ML estimates (not first-principles results):

Task: estimate the ML-DFT (r2SCAN) result for rhombohedral LuFeRh2 intermetallic (#166).
Answer: reflectivity (633 nm) 62.8 %

Task: estimate the ML-DFT (r2SCAN) result for monoclinic SrBe(PO4)F (#9).
Answer: band gap pressure coefficient 89 meV/GPa